Crystal & Symmetry & System & Theory & Remark & Result \\
\hline
Se$_2$SnSr$_2$Te$_2$ & #11 & - & ML-HSE & - & electronic permittivity 6.73 \\
ZrNiAl & P63/mmc & (0001) surface & ML-r²SCAN & - & work function 3.05 eV \\
melt-quenched amorphous gallium-germanium-phosphorus-sulfur (23 at.% Ga, 47 at.% Ge, 24 at.% P and 6 at.% S) & - & - & ML-r2SCAN+rVV10 & a learned potential made the glass & density 4.69 g/cm³ \\
Ca$_2$Li$_2$S$_6$U & #12 & - & ML-r2SCANh & without LO-TO splitting & top optical phonon 376 cm⁻¹ \\
monolayer WSi$_2$N$_4$ in contact with NbC (100) & - & - & ML-r2SCAN+rVV10 & - & unrelaxed work of separation 0.43 J/m² \\
MgSi3S8 & C2/m & - & ML-r2SCAN+U & - & mean electron mass 0.84 electron masses \\
MnTiGe2O6 & C2/c & (001) surface & ML-r²SCAN & - & ionization potential 5.36 eV \\
chromium in silver at 850 K & - & - & ML-r²SCAN & - & free energy of segregation to grain boundaries -0.03 eV \\
Ba$_x$Sr$_{1-x}$HfO$_3$ (x = 0.5)/Sr$_{0.5}$Ca$_{0.5}$Zr$_{0.5}$Hf$_{0.5}$O$_3$ heterojunction on LaInO$_3$(001) & - & - & an ML model of a dielectric-dependent hybrid+SOC & this method failed a lab check & electron barrier from the first layer into the second 0.15 eV \\
Ag$_6$Al$_2$Ca$_3$Mg$_3$Sb$_4$ & #160 & - & ML-r²SCAN & - & shear modulus 28.5 GPa \\
monoclinic ZnSiO$_3$ (100)/cubic CaS (100) heterointerface & - & - & ML-r2SCAN+rVV10 with HSE06 band edges & - & valence offset (film less substrate) -2.12 eV \\
BiCa$_4$O$_{10}$Ru & #160 & - & ML-r²SCAN & - & hole mass 7.5 m_e \\
C$_{12}$H$_{44}$N$_4$O$_{16}$As$_4$ & #2 & - & ML-r2SCAN+rVV10 & - & mean electron mass 1.14 electron masses \\
crystalline Ru$_3$W on an a-HfO$_2$ substrate & - & - & ML-r²SCAN & a learned potential made the glass & unrelaxed work of separation 2.07 J/m² \\
Ba$_2$Na$_3$O$_6$Sb & #70 & (111) surface plane & ML-r²SCAN & - & surface energy 0.65 J/m² \\
Ag$_3$Ru & #139 & (112) surface plane & ML-r²SCAN & - & surface energy 1.11 J/m² \\
AgMoS$_4$Ta & #10 & (100) surface plane & ML-r²SCAN & - & work function 4.25 eV \\
P4/nmm BaHI(001) on P4/nmm AcOBr(001) & - & - & ML-r2SCAN+rVV10 with HSE06 band edges & - & valence offset (film less substrate) 1.41 eV \\
MoSr on an a-HfO$_2$ substrate & - & - & ML-r²SCAN & a learned potential made the glass; this method failed a lab check & effective work function 3.27 eV \\
tetragonal K$_2$HgO$_2$ (001)/M-GdNbO$_4$ (010) heterointerface & - & - & ML-r2SCAN+rVV10 with HSE06 band edges & 4f levels left out & valence offset (film less substrate) 2.28 eV \\
amorphous Si0.5Nb0.5O1.37N0.59 on monolayer MoTe2 & - & - & ML-r2SCAN with hybrid band edges & a learned potential made the glass; this method failed a lab check & electron barrier 0.09 eV \\
NbO$_4$Sc & #13 & Cl$_\text{O}$ & ML-HSE & further charges may be stable & transition level above valence band (0/-1) 4.36 eV \\
LaS/α-Ga$_2$O$_3$ (0001) contact & - & - & ML-r2SCAN with HSE06 band edges & this method failed a lab check & electron barrier 0.32 eV \\
CrRh$_3$ & #140 & (101) surface plane & ML-r²SCAN & - & adsorption energy of H by r2SCAN -0.71 eV \\
GaAs$_{1-x}$Sb$_x$ (x = 0.5)/Al$_{0.5625}$Ga$_{0.4375}$As$_{0.375}$Sb$_{0.625}$ heterojunction on GaAs(001) & - & - & ML-HSE06+SOC & this method failed a lab check & hole barrier from the first layer into the second 0.08 eV \\
trigonal HfS$_2$ (0001) with an orthorhombic Ni$_2$Si (001) overlayer & - & - & ML-r2SCAN+rVV10 with HSE06 band edges & this method failed a lab check & electron barrier 0.26 eV \\
BiGaF6 & Immm & - & ML-HSE & - & estimated band gap 6.05 eV \\
cubic Cu$_3$NbS$_4$ (110) on top of tetragonal Pt$_2$Si (101) & - & - & ML-r2SCAN+rVV10 & this method failed a lab check & work of separation 1.29 J/m² \\
Cr$_4$O$_{12}$SmY$_3$ & #6 & - & ML-r2SCAN+U, with HSE06's ε∞ & - & static permittivity 16.2 \\
Ti$_2$Ga/AlGaN$_2$ (10$\bar{1}$0) contact & - & - & ML-r²SCAN & - & interface energy -0.10 J/m² \\
orthorhombic Ca$_2$Ge & - & Li$_\text{Ca}$ & ML-HSE & further charges may be stable & transition level above valence band (+1/0) 0.01 eV \\
Mg$_2$PtRh & #123 & - & ML-r2SCAN, quasi-harmonic to first order & - & mean linear thermal expansion at 300 K by r2SCAN 11.3 10⁻⁶/K \\